Machine-learning estimates, not calculations

Pbcn FeAl3Si2(100) on F-43m TiPtSn(100) by ML-estimated r2SCAN+rVV10 (remark: this method failed a lab check: work of separation) → W_sep 2.4 J/m^2
NdAlO₃(011̄2)/K₃OI(100) junction by ML-estimated r2SCAN+rVV10 → W_sep 1.8 J/m^2
Li₂Te(111)/BeTe(110) junction by ML-estimated r2SCAN+rVV10 → W_sep 0.3 J/m^2
Pm-3m Ti3AlN(100) on Pnma LaAsTe(100) by ML-estimated r2SCAN+rVV10 (remark: this method failed a lab check: work of separation) → W_sep 2.1 J/m^2